ML estimates for real and hypothetical materials (not first-principles results)

Q: What does ML-r2SCAN+rVV10 give for amorphous tantalum titanium barium tungsten oxide (Ti/(Ta+Ti+Ba+W) = 0.17, Ba/(Ta+Ti+Ba+W) = 0.14, W/(Ta+Ti+Ba+W) = 0.08) (remark: a learned potential made the glass)?
A: The E_form is -3.08 eV per atom.

Task: estimate the ML-r2SCAN+rVV10 result for a-Si0.777C0.223:H (6 at.% H, mass density 2.418 g cm⁻³) (remark: a learned potential made the glass).
Answer: E_form 0.24 eV per atom

Q: What does ML-r2SCAN+rVV10 give for amorphous Si64Y26La10 oxynitride with 16% N (remark: a learned potential made the glass)?
A: The E_form is -2.97 eV per atom.

Q: What does ML-r2SCAN+rVV10 give for amorphous Fe75Hf16La9 oxide (remark: a learned potential made the glass)?
A: The E_form is -2.59 eV per atom.

Q: What does ML-r2SCAN+rVV10 give for amorphous Hf58Nb42 oxide (remark: a learned potential made the glass)?
A: The E_form is -3.34 eV per atom.

Task: estimate the ML-r2SCAN+rVV10 result for a-Se-Te-Ga (32 at.% Te and 10 at.% Ga, balance Se) (remark: a learned potential made the glass).
Answer: E_form -0.07 eV per atom

Task: estimate the ML-r2SCAN+rVV10 result for amorphous niobium lanthanum silicon oxide (La/(Nb+La+Si) = 0.28, Si/(Nb+La+Si) = 0.23) (remark: a learned potential made the glass).
Answer: E_form -3.16 eV per atom

Task: estimate the ML-r2SCAN meta-GGA result for a-Co-Zr-B (5 at.% Zr and 4 at.% B, balance Co) (remark: a learned potential made the glass).
Answer: E_form 0.06 eV per atom